Learned estimates of DFT results for possibly hypothetical materials:

Calculations on AgAsP₂Se₆ in No. 13 with ML-r²SCAN+rVV10 yield a phonon cutoff frequency of 497 cm⁻¹.
Calculations on V₂ScRb₃O₈ in No. 14 with ML-DFT (r2SCAN) yield a phonon cutoff frequency of 970 cm⁻¹.